Machine-learning estimates, not calculations

formula; theory; remark; work of separation [J/m2]
Fd-3m YPt2(100) on R-3m Al4C3(0001); ML-predicted r2SCAN+rVV10; this method failed a lab check: work of separation; 1.71
hexagonal Pd2Ge(11-21) deposited on orthorhombic SiSe2(100); ML-predicted r2SCAN+rVV10; this method failed a lab check: work of separation; 0.44
hexagonal Ti(0001) deposited on hexagonal Dy(10-10); ML-predicted r2SCAN+rVV10; -; 2.82
B2 NdZn(110) deposited on monoclinic CuAl(11-2); ML-predicted r2SCAN+rVV10; -; 2.55
rhombohedral ZnPtF6(01-12) deposited on orthorhombic TcP3(100); ML-predicted r2SCAN+rVV10; -; 0.87
P63/mmc BaNiO3(10-10) on P63mc BeO(0001)B; ML-predicted r2SCAN+rVV10; -; 1.33
FeSi-type PdGa(111) deposited on monoclinic Ni3Sn4(001); ML-predicted r2SCAN+rVV10; -; 2.55
P63/mmc Zr(0001) on P-1 Nb2Se9(001); ML-predicted r2SCAN+rVV10; this method failed a lab check: work of separation; 3.63
cubic GaAs(111)A deposited on cubic Ge(111); ML-predicted r2SCAN+rVV10; -; 1.5
3C-Ag(110) deposited on tetragonal BaTe2(100); ML-predicted r2SCAN+rVV10; this method failed a lab check: work of separation; 0.96
pyrite-type PdSb2(110) deposited on hexagonal CuS(0001); ML-predicted r2SCAN+rVV10; -; 1.2
orthorhombic YCuS2(100) deposited on rhombohedral Ca2AsI(10-14); ML-predicted r2SCAN+rVV10; -; 0.49
orthorhombic BaPd(111) deposited on orthorhombic Ba2ZnAs2(110); ML-predicted r2SCAN+rVV10; this method failed a lab check: work of separation; 0.77
orthorhombic BaPd(111) deposited on orthorhombic Ca2Sn(001); ML-predicted r2SCAN+rVV10; this method failed a lab check: work of separation; 1.06
hexagonal close-packed Os(0001) deposited on cubic C(111); ML-predicted r2SCAN+rVV10; this method failed a lab check: work of separation; 5.57
rhombohedral KErS2(10-14) deposited on tetragonal SrHCl(001); ML-predicted r2SCAN+rVV10; -; 0.65
rhombohedral Bi(01-12) deposited on orthorhombic BaPd(010); ML-predicted r2SCAN+rVV10; -; 1.22
monoclinic As2Te3(001) deposited on cubic BaO(100); ML-predicted r2SCAN+rVV10; -; 0.57
hexagonal Ho(0001) deposited on hexagonal YSi2(10-10); ML-predicted r2SCAN+rVV10; -; 2.79
CuZn(110) on Sr-ended SrMoO3(001) (cubic perovskite structure); ML-predicted r2SCAN+rVV10; this method has passed no lab check, and failed one on pairs that react; 1.17
Pbam Y4C5(010) on Pm-3m RuAl(100); ML-predicted r2SCAN+rVV10; -; 4.25
cubic LaRh2(111) deposited on orthorhombic Fe3C(110); ML-predicted r2SCAN+rVV10; -; 2.68
hexagonal Be(10-10) deposited on hexagonal WC(10-10); ML-predicted r2SCAN+rVV10; -; 3.77
Cu3Au-type HfIr3(100) deposited on tetragonal Nd2O2Te(103); ML-predicted r2SCAN+rVV10; this method failed a lab check: work of separation; 2.18
rhombohedral AgScO2(01-12) deposited on orthorhombic perovskite YScO3(100); ML-predicted r2SCAN+rVV10; -; 1.44
hexagonal Ru(10-11) deposited on B1 LiF(100); ML-predicted r2SCAN+rVV10; this method failed a lab check: work of separation; 0.44
anti-ThCr2Si2-type La2BiO2(101) deposited on monoclinic BiO2(100); ML-predicted r2SCAN+rVV10; this method failed a lab check: work of separation; 2
hexagonal NbB2(11-20) deposited on hexagonal ZnO(10-10); ML-predicted r2SCAN+rVV10; this method failed a lab check: work of separation; 2.51
tetragonal Pt2Si(112) deposited on tetragonal BAsO4(100); ML-predicted r2SCAN+rVV10; this method failed a lab check: work of separation; 0.45
hexagonal YGa2(0001) deposited on orthorhombic Fe3Al2Si4(001); ML-predicted r2SCAN+rVV10; -; 2.92
cubic Ir(111) deposited on rhombohedral KNdTe2(10-14); ML-predicted r2SCAN+rVV10; this method failed a lab check: work of separation; 1.62
matlockite-type CaHBr(001) deposited on tetragonal CdZnTe2(001) [zincblende (100)]; ML-predicted r2SCAN+rVV10; -; 0.16